Estimated by a model fitted to DFT

Formula; Theory; Remark; Work of separation W_sep [J/m²]
P6/mmm LaCu2(10-11) on Fm-3m Al(111); estimated r2SCAN+rVV10; -; 2.25
P4/mmm SrNb4O6(001) on I4/mmm BaO2(001); estimated r2SCAN+rVV10; this method failed a lab check: work of separation; 1.09
Fm-3m ZrN(100) on P42/mnm CrO2(100); estimated r2SCAN+rVV10; -; 3.25
F-43m ZnSe(110) on Pnma SrGd2O4(001); estimated r2SCAN+rVV10; -; 0.59
Pm-3m PrMg(100) on Fd-3m Si(100); estimated r2SCAN+rVV10; this method failed a lab check: work of separation; 3.64
PbSe(100) on CsBr(110); estimated r2SCAN+rVV10; -; 0.27
rhombohedral MoB2-type MoB2(10−14) covered by NiAl(110); estimated r2SCAN+rVV10; this method has passed no lab check, and failed one on pairs that react; 3.23
Cu(001) on Sn-ended SrSnO3(010) (orthorhombic perovskite structure); estimated r2SCAN+rVV10; this method failed a lab check: a work of adhesion's change between two substrates; 1.7
TiO(001) on cubic CuI(110); estimated r2SCAN+rVV10; this method failed a lab check: work of separation; 1.11
TaN(10-10) [P-6m2] on Sb2S3(100); estimated r2SCAN+rVV10; this method failed a lab check: work of separation; 0.42
cubic La(100) on Ba3GeO(010); estimated r2SCAN+rVV10; this method failed a lab check: work of separation; 1.11
YScO3(110) on ZnPdF6(01-12); estimated r2SCAN+rVV10; -; 1.53
berlinite-type AlPO4(10−12) covered by Ce(001); estimated r2SCAN+rVV10; this method failed a lab check: a work of adhesion's change between two substrates; 1.61
PdAs2(110) on IrAs3(110); estimated r2SCAN+rVV10; this method failed a lab check: work of separation; 1.77
I4/mmm NbPd3(001) on I4/mmm SrGa4(103); estimated r2SCAN+rVV10; -; 2.8
P6/mmm ZrB2(10-11) on Im-3m Ir3Ge7(110); estimated r2SCAN+rVV10; -; 2.91
HgIn(10-14) on ZnSiN2(100); estimated r2SCAN+rVV10; this method failed a lab check: work of separation; 1.4
MoSi2(001) on TiGa3(001); estimated r2SCAN+rVV10; -; 3.15
Fm-3m TiN(100) on C2/m AlNbO4(110); estimated r2SCAN+rVV10; this method failed a lab check: work of separation; 1.24
I4/mcm Mo5Si3(110) on Fm-3m Pd(111); estimated r2SCAN+rVV10; -; 4.7
Ba3SnO(100) on Bi(0001); estimated r2SCAN+rVV10; -; 1.01
WC-terminated ζ-Fe2N-type W2C(110) covered by Ni(001); estimated r2SCAN+rVV10; this method has passed no lab check, and failed one on pairs that react; 4.37
ZrGe2(010) on Cu(110); estimated r2SCAN+rVV10; -; 2.79
Co2MnSn(100) on LaMg3(110); estimated r2SCAN+rVV10; -; 3.25
Li2CN2(101) on CaPtO3(010); estimated r2SCAN+rVV10; -; 1.52
FeRh(110) on Zn2SnO4(001) [spinel (100)]; estimated r2SCAN+rVV10; this method failed a lab check: work of separation; 2.24
LuMg(110) on Ta2N(10-10); estimated r2SCAN+rVV10; -; 3.37
WTe2(001) on PdGa(110); estimated r2SCAN+rVV10; -; 0.88
Ru(10-10) on RbNdS2(10-14); estimated r2SCAN+rVV10; this method failed a lab check: work of separation; 1.67
Pm-3m SrZrO3(100) on P-3m1 Ba5Nb4O15(0001); estimated r2SCAN+rVV10; -; 0.93
HfB2(0001) on PrCd(111); estimated r2SCAN+rVV10; -; 3.77
F-43m BeTe(110) on I-42m Cu2ZnGeSe4(101); estimated r2SCAN+rVV10; -; 0.52